Surrogate-model predictions

Be (0001) on Si$_{3}$N$_{4}$ (0001) (β-silicon nitride type)
functional: surrogate r2SCAN+rVV10
remark: this method failed its lab check
separation work: 1.29 J/m2

tetragonal AlGaAs$_{2}$ (112) [zincblende (110)] grown on orthorhombic AlInN$_{2}$ (100) [wurtzite (11-20)]
functional: surrogate r2SCAN+rVV10
ideal work of separation (W$_{sep}$): 1.5 J/m2

cubic AuZn (110) grown on rhombohedral RbDyO$_{2}$ (10-14)
functional: surrogate r2SCAN+rVV10
remark: this method failed a lab check: work of separation
ideal work of separation (W$_{sep}$): 0.89 J/m2

tetragonal Mn$_{2}$Au (001) grown on cubic MgAu (110)
functional: surrogate r2SCAN+rVV10
ideal work of separation (W$_{sep}$): 2.19 J/m2

trigonal Co$_{2}$AlSi$_{2}$ (01-11) grown on cubic CaS (100)
functional: surrogate r2SCAN+rVV10
remark: this method failed a lab check: work of separation
ideal work of separation (W$_{sep}$): 0.67 J/m2

hexagonal Zr (10-10) grown on tetragonal Sn (110)
functional: surrogate r2SCAN+rVV10
ideal work of separation (W$_{sep}$): 3.06 J/m2

tetragonal Pd$_{4}$S (100) grown on cubic SrTiO$_{3}$ (110)
functional: surrogate r2SCAN+rVV10
remark: this method failed a lab check: work of separation
ideal work of separation (W$_{sep}$): 1.23 J/m2

cubic Pd (111) grown on trigonal CaI$_{2}$ (0001)
functional: surrogate r2SCAN+rVV10
remark: this method failed a lab check: work of separation
ideal work of separation (W$_{sep}$): 0.56 J/m2

cubic LuIr$_{2}$ (111) grown on hexagonal TaSi$_{2}$ (10-11)
functional: surrogate r2SCAN+rVV10
ideal work of separation (W$_{sep}$): 4.45 J/m2

P-3m1 Co2AlSi2(11-20) on Fm-3m Al(111)
functional: surrogate r2SCAN+rVV10
ideal work of separation (W$_{sep}$): 2.61 J/m2

cubic BaZrO$_{3}$ (100) grown on SiC (110) [F-43m]
functional: surrogate r2SCAN+rVV10
ideal work of separation (W$_{sep}$): 2.5 J/m2

cubic ZrN (100) grown on tetragonal Zr$_{3}$GeO$_{8}$ (001)
functional: surrogate r2SCAN+rVV10
remark: this method failed a lab check: work of separation
ideal work of separation (W$_{sep}$): 2.26 J/m2

Tl (0001) on Al$_{2}$O$_{3}$ (01−12) (corundum type)
functional: surrogate r2SCAN+rVV10
remark: this method failed a lab check: a work of adhesion's change between two substrates
separation work: 0.5 J/m2

orthorhombic VB (010) grown on cubic Cu (110)
functional: surrogate r2SCAN+rVV10
ideal work of separation (W$_{sep}$): 4.02 J/m2

tetragonal MoB (001) grown on tetragonal MgF$_{2}$ (110)
functional: surrogate r2SCAN+rVV10
remark: this method failed a lab check: work of separation
ideal work of separation (W$_{sep}$): 0.8 J/m2

tetragonal ZrH$_{2}$ (101) grown on cubic ZrRu (111)
functional: surrogate r2SCAN+rVV10
ideal work of separation (W$_{sep}$): 3.02 J/m2

Cu (111) on pseudobrookite-type Ta$_{3}$N$_{5}$ (110)
functional: surrogate r2SCAN+rVV10
remark: this method failed its lab check
separation work: 1.54 J/m2

orthorhombic Ta$_{5}$B$_{6}$ (010) grown on cubic ZrN (100)
functional: surrogate r2SCAN+rVV10
ideal work of separation (W$_{sep}$): 4.4 J/m2

hexagonal Pd$_{2}$Si (11-21) grown on trigonal Ta$_{2}$C (01-11)
functional: surrogate r2SCAN+rVV10
ideal work of separation (W$_{sep}$): 3.46 J/m2

R-3m CdCl2(0001) on Fm-3m RbBr(100)
functional: surrogate r2SCAN+rVV10
ideal work of separation (W$_{sep}$): 0.16 J/m2

Fm-3m Au(111) on Fm-3m LaBi(100)
functional: surrogate r2SCAN+rVV10
ideal work of separation (W$_{sep}$): 1.54 J/m2

Fd-3m ScNi2(100) on Pm-3m YbIn(100)
functional: surrogate r2SCAN+rVV10
ideal work of separation (W$_{sep}$): 2.72 J/m2

hexagonal Mg (10-10) grown on cubic NaF (100)
functional: surrogate r2SCAN+rVV10
remark: this method failed a lab check: work of separation
ideal work of separation (W$_{sep}$): 0.4 J/m2

cubic Nb$_{3}$Sn (100) grown on tetragonal AgLaOS (102)
functional: surrogate r2SCAN+rVV10
remark: this method failed a lab check: work of separation
ideal work of separation (W$_{sep}$): 2.08 J/m2

cubic Pb (100) grown on tetragonal Fe$_{2}$B (001)
functional: surrogate r2SCAN+rVV10
ideal work of separation (W$_{sep}$): 2.3 J/m2

P63/mmc Pt2B(0001) on F-43m GaAs(111)A
functional: surrogate r2SCAN+rVV10
remark: this method failed a lab check: work of separation
ideal work of separation (W$_{sep}$): 2.11 J/m2

P63/mmc PtSn(10-11) on F-43m InAs(100)
functional: surrogate r2SCAN+rVV10
remark: this method failed a lab check: work of separation
ideal work of separation (W$_{sep}$): 1.61 J/m2

monoclinic TaAs$_{2}$ (20-1) grown on SiO$_{2}$ (001) [P4$_{1}$2$_{1}$2]
functional: surrogate r2SCAN+rVV10
remark: this method failed a lab check: work of separation
ideal work of separation (W$_{sep}$): 1.18 J/m2

I41/amd Sn(100) on Cmcm Sr3Sn2O7(100)
functional: surrogate r2SCAN+rVV10
remark: this method failed a lab check: work of separation
ideal work of separation (W$_{sep}$): 0.67 J/m2

P-6m2 GaSe(0001) on Pnma SrZnO2(100)
functional: surrogate r2SCAN+rVV10
ideal work of separation (W$_{sep}$): 0.27 J/m2

cubic Li$_{2}$O (111) grown on tetragonal Sr$_{2}$ZnN$_{2}$ (001)
functional: surrogate r2SCAN+rVV10
ideal work of separation (W$_{sep}$): 0.63 J/m2

R-3m Bi4Se3(0001) on Pnma GeSe(001)
functional: surrogate r2SCAN+rVV10
remark: this method failed a lab check: work of separation
ideal work of separation (W$_{sep}$): 0.32 J/m2